Estimates for ideal, clean interfaces

ML-estimated r²SCAN+rVV10 gives Pm-3m CsPbCl3(100) on top of I41/a SrMoO4(001) a work of separation W_sep of 0.59 J m⁻².
ML-estimated r²SCAN+rVV10 gives Pm-3m ZrRu(110) on top of Pnma SrZrO3(001) (remark: this method failed a lab check: work of separation) a work of separation W_sep of 2.38 J m⁻².